# Machine-learning estimates for materials that may not exist (not first-principles results)

Formula, Theory, Remark, Unrelaxed work of adhesion [J m-2]
SiO2 with a crystalline HfNbN2 overlayer, ML-r²SCAN, a learned potential made the glass, 0.5
Al2O3 with a RuY overlayer, ML-r²SCAN, a learned potential made the glass, 2.8
crystalline TiC on amorphous HfSiO4, ML-r²SCAN, a learned potential made the glass, 1.0
crystalline MoMgN2 on amorphous ZrO2 with 7 O/nm² between them, ML-r²SCAN, a learned potential made the glass, 4.0
SiO2 with a crystalline W3HfN4 overlayer, ML-r²SCAN, a learned potential made the glass, 0.7
HfO2 with a MnPd overlayer, ML-r²SCAN, a learned potential made the glass, 1.5
"ZrO2 with a crystalline ZnNbC2 overlayer, with 2 interfacial O atoms per nm²", ML-r²SCAN, a learned potential made the glass, 3.4
Ta3Tc on amorphous Al2O3 with 2 O/nm² between them, ML-r²SCAN, a learned potential made the glass, 2.7
"ZrO2 with a ZrSi overlayer, with 2 interfacial O atoms per nm²", ML-r²SCAN, a learned potential made the glass, 3.3
HfCa on amorphous SiO2, ML-r²SCAN, a learned potential made the glass, 2.9
TaSi3 on amorphous ZrO2, ML-r²SCAN, a learned potential made the glass, 1.8
Al2O3 with a ZrHf overlayer, ML-r²SCAN, a learned potential made the glass, 3.8
SiO2 with a Ni3Ga overlayer, ML-r²SCAN, a learned potential made the glass, 0.4
crystalline W3Zr on amorphous HfO2 with 7 O/nm² between them, ML-r²SCAN, a learned potential made the glass, 3.3
InPt on amorphous SiO2, ML-r²SCAN, a learned potential made the glass, 0.2
Al2O3 with a crystalline TaTi overlayer, ML-r²SCAN, a learned potential made the glass, 3.9
"HfSiO4 with a crystalline Mo3TiN4 overlayer, with 2 interfacial O atoms per nm²", ML-r²SCAN, a learned potential made the glass, 2.0
ZrO2 with a crystalline IrMo overlayer, ML-r²SCAN, a learned potential made the glass, 3.0
HfO2 with a crystalline VZnN2 overlayer, ML-r²SCAN, a learned potential made the glass, 1.8
"HfSiO4 with a crystalline PtN overlayer, with 4.5 interfacial O atoms per nm²", ML-r²SCAN, a learned potential made the glass, 1.6
Al2O3 with a crystalline TaC overlayer, ML-r²SCAN, a learned potential made the glass, 1.4
"ZrO2 with a crystalline RuV overlayer, with 7 interfacial O atoms per nm²", ML-r²SCAN, a learned potential made the glass, 3.0
ZrO2 with an IrSi overlayer, ML-r²SCAN, a learned potential made the glass, 2.1
Al2O3 with a Cu3Ru overlayer, ML-r²SCAN, a learned potential made the glass, 1.2